Machine-learning estimates for materials that may not exist (not simulated directly)

Calculations on strontium calcium gallium arsenide (Sr2CaGa2As4) (space group C2/m, no. 12) with ML-HSE06 hybrid DFT yield an estimated band gap Eg of 0.42 eV. With ML-GW (G0W0@r²SCAN), we obtain for calcium silver tantalum oxide (Ca2Ag3TaO6) (space group C2/m, no. 12) an estimated band gap Eg of 3.47 eV. Calculations on Ba2ZnO2Se (space group R3m) with ML-DD-r²SCANH with spin-orbit coupling yield an estimated band gap Eg of 4.04 eV. Calculations on O4SeTe (space group C2/c, no. 15) with ML-HSE06 hybrid DFT yield an estimated band gap Eg of 4.00 eV. Calculations on Tl2MgUZn4 intermetallic (space group P2/m, no. 10) with ML-HSE06 hybrid DFT yield an estimated band gap Eg of 0.00 eV. With ML-HSE06 hybrid DFT, we obtain for AgBi2S3F (space group P21/m) an estimated band gap Eg of 1.48 eV. With ML-G0W0 with spin-orbit coupling, we obtain for ClO3TbZr (space group C2/m, no. 12) (remark: 4f levels left out) an estimated band gap Eg of 6.67 eV. With ML-HSE06 hybrid DFT, we obtain for As2S2Ti7 (space group Imm2, no. 44) an estimated band gap Eg of 0.00 eV. Calculations on BiCs2I2Mo6Te6 (space group P-4m2, no. 115) with ML-HSE06 hybrid DFT yield an estimated band gap Eg of 0.00 eV. Calculations on Ba3InAlSn2 (space group Cmm2) with ML-HSE06 hybrid DFT yield an estimated band gap Eg of 0.00 eV. With ML-HSE06 hybrid DFT, we obtain for sodium lithium silver iodide (NaLiAg2I4) (space group I-4, no. 82) an estimated band gap Eg of 3.55 eV. With ML-G0W0 with spin-orbit coupling, we obtain for In16O15As (space group Cm) an estimated band gap Eg of 1.35 eV. With an ML model of an optimally tuned hybrid, we obtain for Cl34La12O (space group Pm, no. 6) an estimated band gap Eg of 6.91 eV. With ML-HSE06 hybrid DFT, we obtain for Al3As4K6Li3Sb2 (space group C2/c, no. 15) an estimated band gap Eg of 1.82 eV. With ML-HSE06 hybrid DFT, we obtain for hafnium molybdenum nitride (HfMo7N12) (space group Cm, no. 8) an estimated band gap Eg of 0.05 eV. Calculations on CsLiY8Se3S10 (space group P31m) with ML-GW (G0W0@r²SCAN) yield an estimated band gap Eg of 3.53 eV.